Machine-learning estimates, not calculations

Task: estimate the ML-r2SCAN result for mobile interstitial Y in the +3 charge state in Cu2O (cuprite).
Answer: migration barrier 0.63 eV

Task: estimate the ML-predicted r2SCAN result for interstitial Br, q = +3 in AlAs (F-43m) (zinc-blende).
Answer: migration enthalpy 1.68 eV